# Values estimated by a neural network

Calculations on a (001) slab of LuSF [P4/nmm, #129] (from the bulk band edges) with ML-DFT-HSE06 yield a CBM depth below vacuum of 5.03 eV.

Calculations on a (10-1) slab of Ba2Ca(BO3)2 [C2/m, #12] (from the bulk band edges) with ML-DFT-HSE06 yield a CBM depth below vacuum of -0.58 eV.

With ML-DFT-r2SCAN, we obtain for a (1-11) slab of Ta3AsO10 [P1, #1] (from the bulk band edges) a CBM depth below vacuum of 5.35 eV.

With ML-DFT-r2SCAN, we obtain for a (210) slab of CdO [Fm-3m, #225] (from the bulk band edges) a CBM depth below vacuum of 5.16 eV.